# Properties predicted by machine learning for materials that may not exist

formula, symmetry, system, method, remark, result
ZrK2TeO6, "Fm-3m, no. 225", at 300 kelvin, ML-DFT (r2SCAN), -, κ_lat without phonon-isotope scattering 13.0 W/mK
AgNa3O2, "Ibam, no. 72", magnesium-for-sodium substitution (Mg_{Na}), ML-hybrid DFT (HSE06), further charges may be stable, transition level ε(1+/0) measured from the VBM 2.06 eV
monocalcium silicate, "Pbca, no. 61", nitrogen-for-oxygen substitution (N_{O}), ML-hybrid DFT (HSE06), further charges may be stable, transition level ε(1+/0) measured from the VBM 1.29 eV
La3Cu4Ga4, Immm, (001) surface, ML-RPBE, -, O adsorption energy (RPBE) -2.15 eV